Surrogate-model predictions

- face-centered cubic Rh (111)/tetragonal VNi3 (001) junction: ML-r2SCAN+rVV10 work of separation W_sep 5.71 J m-2